Surrogate-model predictions

{"formula": "P63/mmc WS2(0001) on P4/nmm Bi2OS2(001)", "xc": "ML-estimated r²SCAN+rVV10", "W_sep [J m⁻²]": 0.36}
{"formula": "HgPo(100) on a TiGe2(010) substrate", "xc": "ML-estimated r²SCAN+rVV10", "W_sep [J m⁻²]": 1.18}
{"formula": "B6O(0001) on a PdF4(010) substrate", "xc": "ML-estimated r²SCAN+rVV10", "W_sep [J m⁻²]": 6.97}
{"formula": "Cmcm NiB(111) on Pnma Ca2Si(001)", "xc": "ML-estimated r²SCAN+rVV10", "remark": "this method failed a lab check: work of separation", "W_sep [J m⁻²]": 2.01}
{"formula": "LuPd(100) on a BaWO4(112) substrate", "xc": "ML-estimated r²SCAN+rVV10", "remark": "this method failed a lab check: work of separation", "W_sep [J m⁻²]": 1.42}
{"formula": "bcc W(100) on a TaN(10-10) [P-6m2] substrate", "xc": "ML-estimated r²SCAN+rVV10", "W_sep [J m⁻²]": 3.84}
{"formula": "Pd4S(001) on an AlAs(100) substrate", "xc": "ML-estimated r²SCAN+rVV10", "remark": "this method failed a lab check: work of separation", "W_sep [J m⁻²]": 2.91}
{"formula": "V2C(010) on a NbGa3(101) substrate", "xc": "ML-estimated r²SCAN+rVV10", "W_sep [J m⁻²]": 3.78}
{"formula": "hexagonal La(0001) on a Cu2GeTe3(101) substrate", "xc": "ML-estimated r²SCAN+rVV10", "W_sep [J m⁻²]": 2.13}
{"formula": "PbWO4(101) covered by CuAu(101)", "xc": "ML-estimated r²SCAN+rVV10", "remark": "this method failed a lab check: a work of adhesion's change between two substrates", "W_sep [J m⁻²]": 0.55}
{"formula": "HgF2(100) on a BaB2Se6(001) substrate", "xc": "ML-estimated r²SCAN+rVV10", "W_sep [J m⁻²]": 0.62}
{"formula": "Y2C3(110) on a CdAs2O6(10-11) substrate", "xc": "ML-estimated r²SCAN+rVV10", "remark": "this method failed a lab check: work of separation", "W_sep [J m⁻²]": 3.82}
{"formula": "NbB2(10-11) on an IrAs3(110) substrate", "xc": "ML-estimated r²SCAN+rVV10", "remark": "this method failed a lab check: work of separation", "W_sep [J m⁻²]": 1.94}
{"formula": "B-terminated ReB2(0001) covered by Os(0001)", "xc": "ML-estimated r²SCAN+rVV10", "remark": "this method has passed no lab check, and failed one on pairs that react", "W_sep [J m⁻²]": 4.64}
{"formula": "Co2FeSi(111) on a RbTbSe2(10-14) substrate", "xc": "ML-estimated r²SCAN+rVV10", "remark": "this method failed a lab check: work of separation", "W_sep [J m⁻²]": 1.44}
{"formula": "Fd-3m ScNi2(100) on Pm-3m ScPt3(111)", "xc": "ML-estimated r²SCAN+rVV10", "W_sep [J m⁻²]": 3.96}